hexagonal scandium telluride (Sc₂Te₃) (#194) was studied in ML-r2SCAN+rVV10, where its predicted a_V (lowest direct gap) equals 2.16 eV.

CaNiIrO6 (P312) was studied in ML-r²SCAN, where its predicted a_V (lowest direct gap) equals 0.37 eV.

triclinic CuBe₂BS₄ (#2) was studied in ML-r²SCAN, where its predicted a_V (lowest direct gap) equals 1.79 eV.

Within ML-r²SCAN, orthorhombic BaGa₂As₂O₇ (#63) is found to have a predicted a_V (lowest direct gap) of 0.06 eV.